A fitted model's guesses for materials that may not exist (not calculations):

Sr0.5Pb0.5SnO3/BaTi0.75Ge0.25O3 on YScO3(001) by an ML model of a dielectric-dependent hybrid+SOC (remark: this method failed a lab check) -> conduction band step from the first layer to the second layer -0.42 eV